Surrogate-model predictions for real and hypothetical materials (not first-principles results)

Na3Li4Th2AgSe8 (P1)
functional: ML-DFT-r2SCAN
predicted E$_{gap}$: 2.33 eV

CaCu(111) surface (Cmcm, No. 63)
functional: ML-r2SCAN+rVV10
work function: 3.09 eV

BaMg$_7$(110) surface (Fm-3m, No. 225)
functional: ML-DFT-r2SCAN
work function: 3.12 eV

LaPb$_3$/gallium nitride (000-1)
functional: ML-DFT-r2SCAN
interface energy E$_{int}$: 0.89 J/m²

Ba$_8$Bi$_5$I (I-4, No. 82)
functional: ML-DFT-HSE06
predicted E$_{gap}$: 1.15 eV

amorphous Si62Sc27Hf11 oxynitride with 30% N
functional: an ML model of a learned potential
mass density: 3.48 g cm⁻³

Fm-3m MgO(100) on R-3m LiRhO2(10-14)
functional: ML-r2SCAN+rVV10 with HSE06 band edges
ΔE$_v$ (MgO relative to LiRhO$_2$): -1.59 eV

Na$_4$MgAlAs$_3$ (P2$_1$/c, No. 14), magnesium-site lithium, at the chemical potential limit most favorable to the defect
functional: ML-r2SCAN with HSE06 band edges
remark: further charges may be stable
defect formation enthalpy with the Fermi energy at midgap: 0.05 eV

LaCuC (I422, No. 97)
functional: ML-DFT-r2SCAN
E$_f$: -0.16 eV/atom

MgCd$_2$BeS$_4$(100) surface (Pc, No. 7)
functional: ML-r2SCAN+rVV10
ionisation energy: 6.63 eV

SrMg$_2$Bi$_2$ (P-3m1, No. 164), bismuth-site tellurium
functional: ML-DFT-HSE06
remark: further charges may be stable
(0/+) donor level above the valence band: 1.15 eV

monolayer ZrSe3 on TiTe2
functional: ML-r2SCAN+rVV10
unrelaxed W$_{sep}$: 0.28 J/m²